Estimates, from a fitted model

# ML-estimated band-gap energy [eV]; ML-estimated elastic modulus [GPa]
KEuYS3, 2.26, 69
Eu2FeGe2S6O [P-421m, #113], 2.01, 59
SrGe2Sc2O8, 5.10, 117
Rb3PS3Se, 3.07, 18.2
CsErZnTe0.3Se2.7 [Cmcm], 2.30, 41.9
V0.92P0.08F2, 3.72, 84
La2Ti3ZnS10, 1.01, 78
MgNi2S3, 0.76, 103
Ga3Te3P, 1.19, 56
Be0.95Co0.05O, 5.58, 293
CeHo3Tm2Ag2S10, 1.66, 84
SrMgSnTe4, 0.95, 34.4
ZrZn2S4, 2.09, 69
Sr0.92Na0.08Se, 3.79, 66
NaYTl2Br6, 3.63, 19.9
Gd3Ge5N9O, 3.31, 194
Li0.5Sn0.1Ge0.9S4Pb1.75, 1.98, 41.9
Li2In2SiS5.85O0.15, 3.62, 47.7
MnBiSe2Br, 1.30, 42.0
Cs2Sr2(SO4)3, 7.24, 38.4
Pb2Ti4S9F2, 1.19, 71
Tl2Pb(AsS3)2, 1.73, 30.2
AgMgP, 0.84, 99
PbBi0.93Sb1.07Te4 [R-3m, #166], 0.19, 51